Machine-learning estimates, not calculations

At the ML-predicted r2SCAN+rVV10 level, the TiSi2(111) [Fddd]/cubic VN(100) interface shows a work of separation per unit area of 1.26 J m⁻².